ML estimates for materials that may not exist:

Al3GaFe12Sn2Pd5 [P4/nmm], (201) surface plane
functional: ML-DFT-r2SCAN
r²SCAN adsorption energy of CO: -1.66 eV

ScCu3 [Pm-3m], (110) surface plane
functional: an ML model of the study of adsorption in HSE06 (starting from r2SCAN's structures)
adsorption energy E_ads of F at the HSE06 level: -2.25 eV

TiFe6Sn6 [P6/mmm], (11-20) surface plane
functional: an ML model of the study of adsorption in HSE06+D4 (starting from r2SCAN's structures)
E_ads(H) from HSE06+D4: -0.70 eV

PdPtZnAl [F-43m], (111) surface
functional: an ML model of the study of adsorption in HSE06+D4 (starting from r2SCAN's structures)
E_ads(O) from HSE06+D4: 0.22 eV

SrCrC [Ama2], (131) surface
functional: an ML model of the study of adsorption in HSE06 (starting from r2SCAN's structures)
adsorption energy E_ads of O at the HSE06 level: -2.41 eV

Sr2Pd2Al3 [C2/m], (20-1) surface plane
functional: an ML model of the study of adsorption in HSE06+D4 (starting from r2SCAN's structures)
E_ads(H) from HSE06+D4: -0.61 eV

MgRh2SnO6 [R3], (10-11) surface plane
functional: ML-RPBE
H adsorption energy (RPBE): -0.95 eV

Pr4O2F [R-3m], (02-21) surface
functional: ML-DFT-r2SCAN
E_ads(Cl) from r2SCAN: -3.37 eV

Si3I4 [P-1], (01-1) surface plane
functional: ML-RPBE
H adsorption energy (RPBE): 0.51 eV

La8Ir4Au [R-3m], (01-12) surface plane
functional: ML-RPBE
O adsorption energy (RPBE): -2.39 eV

CdBeS2 [P-4m2], (112) surface plane
functional: ML-RPBE
C adsorption energy (RPBE): 4.56 eV

Pt8B2P [C2/m], (133) surface plane
functional: ML-RPBE
OH adsorption energy (RPBE): -0.17 eV

Sc4CoLi3 [I4/mmm], (110) surface plane
functional: ML-DFT-r2SCAN
r²SCAN adsorption energy of CH3: -0.23 eV

Zn3Au5 [P-62m], (10-10) surface plane
functional: ML-RPBE
O adsorption energy (RPBE): 1.41 eV

Pd3Au2Bi [P-3m1], (11-20) surface
functional: ML-DFT-r2SCAN
E_ads(H) from r2SCAN: -0.30 eV

Ni8In2As [P4/mmm], (201) surface plane
functional: an ML model of the study of adsorption in HSE06+D4 (starting from r2SCAN's structures)
E_ads(H) from HSE06+D4: -1.03 eV

TcAu [Pmma], (001) surface plane
functional: ML-RPBE
H adsorption energy (RPBE): 0.13 eV

RbGdHfO4 [P-42_1m], (001) surface plane
functional: ML-RPBE
OH adsorption energy (RPBE): 1.67 eV

Sc3Cu4Ir12Pd21 [P2_1/m], (31-1) surface plane
functional: ML-DFT-r2SCAN
E_ads(H) from r2SCAN: -0.77 eV

GePSe [Pnma], (011) surface
functional: ML-RPBE
H adsorption energy (RPBE): 0.18 eV

ScPt7Ge2 [I4/mmm], (110) surface plane
functional: an ML model of the study of adsorption in HSE06+D4 (starting from r2SCAN's structures)
adsorption energy E_ads of H2O calculated using HSE06 with the D4 dispersion correction: -0.81 eV

LuScSi [I4/mmm], (116) surface plane
functional: ML-DFT-r2SCAN
E_ads(H) from r2SCAN: -1.19 eV

Ca2P [I4/mmm], (103) surface plane
functional: ML-RPBE
CH3 adsorption energy (RPBE): 0.16 eV

PuPdGe [Pnma], (101) surface plane
functional: an ML model of the study of adsorption in HSE06+D4 (starting from r2SCAN's structures)
adsorption energy E_ads of CO calculated using HSE06 with the D4 dispersion correction: -1.39 eV

Tc3Ni [P63/mmc], (10-10) surface
functional: an ML model of the study of adsorption in HSE06 (starting from r2SCAN's structures)
energy of adsorption of OH from the Heyd–Scuseria–Ernzerhof (HSE06) functional: -0.68 eV

Mg3HgO4 [Pmn21], (010) surface
functional: ML-RPBE
H adsorption energy (RPBE): -0.71 eV

perovskite yttrium orthoscandate, (121) surface plane
functional: an ML model of the study of adsorption in HSE06 (starting from r2SCAN's structures)
adsorption energy E_ads of F at the HSE06 level: 0.21 eV

LuRh2Tl [Fm-3m], (111) surface plane
functional: ML-RPBE
N adsorption energy (RPBE): 0.06 eV

Ca2NiZn [Amm2], (120) surface
functional: an ML model of the study of adsorption in HSE06 (starting from r2SCAN's structures)
adsorption energy E_ads of H at the HSE06 level: -0.72 eV

LaNiB2 [Amm2], (111) surface
functional: ML-RPBE
OH adsorption energy (RPBE): -1.60 eV

V3Hg4S3O2 [P-43m], (111) surface plane
functional: ML-RPBE
O adsorption energy (RPBE): -0.13 eV

Ba4PtAg [C2/c], (110) surface
functional: an ML model of the study of adsorption in HSE06 (starting from r2SCAN+rVV10's structures)
adsorption energy E_ads of S at the HSE06 level: -2.75 eV